Approximate values from a learned model for known or invented materials (not calculations)

Ni9AlSn2 in P4/mmm; ML-DFT-r2SCAN; volume dependence of the magnetic moment, ∂ln m/∂ln V: 1.8
HfZrOsSi2 in C2/m; ML-DFT-r2SCAN; volume dependence of the magnetic moment, ∂ln m/∂ln V: 2.5
Cu11As in P4/mmm; ML-DFT-r2SCAN; volume dependence of the magnetic moment, ∂ln m/∂ln V: 1.6
VSnO(PO4)2 in P4/ncc; ML-r²SCAN+U; volume dependence of the magnetic moment, ∂ln m/∂ln V: 0.1
V12CrSn3 in Aem2; ML-DFT-r2SCAN; volume dependence of the magnetic moment, ∂ln m/∂ln V: 5.2
Th9Ni4N8 in R-3m; ML-DFT-r2SCAN; volume dependence of the magnetic moment, ∂ln m/∂ln V: 3.5
Pb2IrO4 in P4_2/mbc; ML-DFT-r2SCAN; volume dependence of the magnetic moment, ∂ln m/∂ln V: 0.6
Sc4CrO12 in P1; ML-r²SCAN+U; volume dependence of the magnetic moment, ∂ln m/∂ln V: 0.3
VIr2Ni2 in Cmmm; ML-DFT-r2SCAN; volume dependence of the magnetic moment, ∂ln m/∂ln V: 7.2
Se8H9CoIO6 in P-1; ML-r²SCAN+rVV10; volume dependence of the magnetic moment, ∂ln m/∂ln V: 0.0
Ca3TaNbMoO9 in R-3m; ML-r²SCAN+U; volume dependence of the magnetic moment, ∂ln m/∂ln V: 0.4
V3Cd5Ga3H4O19 in C2/c; ML-DFT-r2SCAN; volume dependence of the magnetic moment, ∂ln m/∂ln V: 0.3
Sr2CoWO6 (strontium cobalt tungstate) in P-1; ML-r²SCAN+U; volume dependence of the magnetic moment, ∂ln m/∂ln V: 0.0
Pb3Mn2VO9 in P2/c; ML-r²SCAN+U; volume dependence of the magnetic moment, ∂ln m/∂ln V: 0.3
I2MnGaO5 in Pnma; ML-r²SCAN+U; volume dependence of the magnetic moment, ∂ln m/∂ln V: 0.1
Li6MnO4 in P6_3mc; ML-r²SCAN+U; volume dependence of the magnetic moment, ∂ln m/∂ln V: 0.0
Ti4NiPt3 in I4/mmm; ML-DFT-r2SCAN; volume dependence of the magnetic moment, ∂ln m/∂ln V: 1.5
Sr3Ir2O6 in R-3; ML-DFT-r2SCAN; volume dependence of the magnetic moment, ∂ln m/∂ln V: 0.5
Cu2MnTeO6 in R3; ML-r²SCAN+U; volume dependence of the magnetic moment, ∂ln m/∂ln V: 0.2
ZrMn2ZnCr4TeO in P3; ML-DFT-r2SCAN; volume dependence of the magnetic moment, ∂ln m/∂ln V: 0.7
SnNiGe2O6 in C2/c; ML-r²SCAN+U; volume dependence of the magnetic moment, ∂ln m/∂ln V: 0.1
Ni9Be3Si4 in P-3; ML-DFT-r2SCAN; volume dependence of the magnetic moment, ∂ln m/∂ln V: 3.4
AuCoPd2Pt4 in R-3m; ML-DFT-r2SCAN; volume dependence of the magnetic moment, ∂ln m/∂ln V: 0.5
BaRh2Cu4 in I4/mmm; ML-DFT-r2SCAN; volume dependence of the magnetic moment, ∂ln m/∂ln V: 1.7
CrY4Zn3 in P4/mmm; ML-DFT-r2SCAN; volume dependence of the magnetic moment, ∂ln m/∂ln V: 0.6
RhVO4 (rhodium vanadate) in I4_1md; ML-DFT-r2SCAN; volume dependence of the magnetic moment, ∂ln m/∂ln V: 1.5
Yb9Sc2Co3Sn12Rh in Pnma; ML-DFT-r2SCAN; volume dependence of the magnetic moment, ∂ln m/∂ln V: 2.4
Sr2La2Cr3WO12 in C2/m; ML-r²SCAN+U; volume dependence of the magnetic moment, ∂ln m/∂ln V: 0.3
Mn2AlGa3AgSn in P-4m2; ML-r²SCAN+rVV10; volume dependence of the magnetic moment, ∂ln m/∂ln V: 0.9
CuCoIrAl in F-43m; ML-DFT-r2SCAN; volume dependence of the magnetic moment, ∂ln m/∂ln V: 1.2
Ti2NiZn in P4/mmm; ML-DFT-r2SCAN; volume dependence of the magnetic moment, ∂ln m/∂ln V: 1.4